KNaAc2H16N8 (space group Pc) / ML-r2SCAN / estimated band gap: 2.99 eV
Pd6Zn5V2Al (space group C2/m) / ML-r²SCAN+rVV10 / estimated band gap: 0.00 eV
Ga2Sc3Te6 (space group C2/m) / ML-r2SCAN / estimated band gap: 0.00 eV
C4H9NO (space group P21/c) / ML-r²SCAN+rVV10 / estimated band gap: 5.51 eV